Approximate values from a learned model for real and hypothetical materials (not calculations).

ML-r2SCAN+rVV10 gives the yttrium scandium telluride Y5ScTe4 (space group #87) a highest plasma frequency of 3.17 eV.
ML-r2SCAN gives the barium calcium palladium phosphide BaCaPd2P2 (space group #164) a volume of 21.9 Å³/atom.
ML-r2SCAN+rVV10 predicts that amorphous Ta46In29Al19Sn6 oxide (remark: a learned potential made the glass) has a mean coordination of the cations of 5.53.
ML-r2SCAN shifted to the HSE06 gap gives Zn7Pb7W7AuO36 (space group #7) a refractive index at 589 nm of 2.41.